Machine-learning estimates, not calculations

ML-estimated HSE predicts that the yttrium-manganese pair (Y(Hf)–Mn(i)) in monoclinic hafnium oxide [P2_1/c, monoclinic] has a complex binding energy for (Y(Hf)-Mn(i))^2+ from Y(Hf)^- + Mn(i)^3+ (> 0 is attractive) of 0.96 eV.

ML-HSE gives the arsenic-magnesium pair (AsO–MgZr) in monoclinic zirconia [P2_1/c, monoclinic] (remark: shallow levels aren't counted) a charge-state transition level (3+/+) referenced to the VBM of 2.42 eV.

ML-estimated HSE predicts that La on Ga's site next to Mg on Ga's site in wurtzite GaN [P63mc] has a complex binding energy for (La(Ga)-Mg(Ga))^- from La(Ga)^0 + Mg(Ga)^- (> 0 is attractive) of 0.04 eV.

estimated HSE gives the arsenic-iron pair (As(Al)–Fe(i)) in theta-alumina [C2/m, monoclinic] a complex binding energy for (As(Al)-Fe(i))^- from As(Al)^- + Fe(i)^0 (> 0 is attractive) of 1.2 eV.

ML-estimated HSE gives the germanium-platinum pair (GeSi–PtSi) in 4H-silicon carbide [P6_3mc, hexagonal] a complex binding energy for (Ge(Si)-Pt(Si))^+ from Ge(Si)^0 + Pt(Si)^+ (> 0 is attractive) of -0.06 eV.

surrogate HSE predicts that Mg on Hf's site next to O on Hf's site in HfZrO4 [Pc] (an ordered alloy) has a complex binding energy for neutral pair from neutral constituents (> 0 is attractive) of 1.71 eV.